Machine-learning estimates, not calculations

crystal, symmetry, case, method, result
germanium, -, complex of the Al-on-Ge substitution and substitutional In on the Ge site at nearest-neighbour separation, ML-estimated HSE06, binding energy at E_F = mid-gap -0.64 eV
β-Si3N4, -, C_N-Mg_Si pair, ML-predicted HSE06, binding energy (positive if they attract) (Fermi level at mid-gap) -1.16 eV
HfZrO4, Pc, "Be_Zr substitutional defect with an extra Na atom between lattice sites as its nearest neighbour, an ordered alloy", ML-predicted HSE06, binding energy of the pair in charge state 0 1.22 eV
InGaZnO4, P2/m, "La substituting for In immediately neighbouring substitutional Sb on the Zn site, an ordered alloy", surrogate HSE06, binding energy (positive if they attract) (Fermi level at mid-gap) 0.08 eV
2H-AlN, -, Zn on Al's site next to Zr on Al's site, ML-HSE06, binding energy (positive if they attract) (Zn_Al(-1) + Zr_Al(+1) → Zn_Al–Zr_Al(0)) 0.67 eV
tetragonal SnO, -, single Sc atom replacing Sn in the first coordination shell of Ta occupying one Sn site, ML-predicted HSE06, binding energy (positive if they attract) (Sc_Sn(+1) + Ta_Sn(+1) → Sc_Sn–Ta_Sn(+2)) -0.12 eV
α-quartz SiO2, P3221, Hf on Si's site next to interstitial Cr, ML-HSE06, binding energy (positive if they attract) (Hf_Si(0) + Cr_i(+1) → Hf_Si–Cr_i(+1)) 0.3 eV
hexagonal La2O3, -, complex of Lu on the La site and Zr on the La site, ML-HSE06, binding energy for all-neutral constituents 0.16 eV
baddeleyite (ZrO2), -, molybdenum in place of one zirconium atom beside carbon substituting for oxygen, ML-estimated HSE06, defect-pair binding energy for C_O(+3) + Mo_Zr(+1) → C_O–Mo_Zr(+4) 0.36 eV
2H-WSe2, -, complex of the Te-on-Se substitution and the Fe-on-W substitution at nearest-neighbour separation, ML-estimated HSE06, binding energy evaluated at mid-gap 0.05 eV
zinc-blende BAs, -, F on the As sublattice and one Be atom in an interstitial position side by side, estimated HSE06, binding energy associated with F_As(-2) + Be_i(0) → F_As–Be_i(-2) 1.41 eV
zinc-blende CdTe, -, Ag_Cd-Ni_i pair, surrogate HSE06, pair binding energy at total charge +1 0.77 eV
beta-Ga2O3, C2/m, single Hf atom replacing Ga and a single Cr interstitial on neighbouring sites, ML-predicted HSE06, binding energy when E_F lies at the host's own trapped hole's level -1.22 eV
zircon-type HfSiO4, -, Cu on Si's site next to interstitial Si, estimated HSE06, binding energy (positive if they attract) (Fermi level at the valence band's top) 1.77 eV
Cu2O, Pn-3m, complex of Hf in place of one Cu atom and Sc at a Cu site, estimated HSE06, complex binding energy with E_F at the conduction band's bottom 0.03 eV
monoclinic HfO2, -, As on O's site next to interstitial O, ML-HSE06, pair binding energy at total charge +1 3.67 eV